Properties predicted by machine learning for known or invented materials

Crystal, Symmetry, Case, Method, Remark, Result
amorphous Al0.65Si0.35O1.552N0.082, -, -, ML-r2SCAN+rVV10, a learned potential made the glass, Young's modulus 124 GPa
RhP3, Im-3, "P and Rh on each other's sites, charge: 0", ML-r²SCAN, -, site-exchange energy for two neighboring atoms 4.72 eV
Ti25N26, R-3m, -, ML-r²SCAN, -, bulk resistivity at room temperature 35.3 μΩ-cm
LiCrV(PS4)2(SH)2, "P1, #1", -, ML-r2SCAN+U, -, average electron effective mass 5.5 mₑ
NaAuSe4O14, "P2_1/c, #14", -, ML-r²SCAN, -, hole effective mass 11.0 mₑ
NaMg3Cr10P2S18, "Cc, #9", -, ML-r²SCAN, -, heat of formation -1.06 eV/atom
Ba2(H2PO3)2(N2O4), "C2/c, #15", -, ML-r2SCAN and r2SCAN+rVV10, -, high-frequency relative permittivity 2.64
U8H14F2O5, "P-1, #2", -, ML-r2SCAN+rVV10, -, average electron effective mass 3.6 mₑ